Rough figures, taken from calculations and perturbed at random

[approximate hybrid DFT (HSE06)] hafnium oxide (HfO2) [Pca21], Sc(Hf)–Zr(Hf) center: E_b (energy cost of separating the pair) for neutral defects = -0.11 eV
[approximate hybrid DFT (HSE06)] hexagonal gallium nitride, Cd(Ga)–F(N) center: E_b (energy cost of separating the pair) for Cd(Ga)′ + F(N)× ⇌ (Cd(Ga)–F(N))′ = 0.92 eV
[approximate hybrid DFT (HSE06)] alpha-Al2O3 [R-3c], Ca on Al's site next to Ti on Al's site: E_b (energy cost of separating the pair) for Ca(Al)• + Ti(Al)• ⇌ (Ca(Al)–Ti(Al))•• = 0.01 eV
[approximate hybrid DFT (HSE06)] α-quartz silica [P3221], Ge(Si)–Mg(Si) center: acceptor ionization energy (0/−) = 2.22 eV
[approximate hybrid DFT (HSE06)] 3C-SiC [F-43m], C on Si's site next to C on Si's site: E_b (energy cost of separating the pair) for C(Si)× + C(Si)× + 2 h⁺ ⇌ (C(Si)–C(Si))•• = 0.64 eV
[approximate hybrid DFT (HSE06)] monoclinic zirconia, Ge(Zr)–Mg(Zr) center (remark: the host may rearrange around Ge_Zr–Mg_Zr(0)): E_c − ε(0/2−) = 3.75 eV
[approximate hybrid DFT (HSE06)] 2H-aluminum nitride, Be(Al)–Sc(Al) center: E_b (energy cost of separating the pair) for Be(Al)× + Sc(Al)× ⇌ (Be(Al)–Sc(Al))× = 0.25 eV
[approximate hybrid DFT (HSE06)] beta-gallium oxide [C2/m], C(O)–Mg(Ga) center (remark: the host may rearrange around C_O–Mg_Ga(+3)): ε(3+/2+) − E_v = 2.31 eV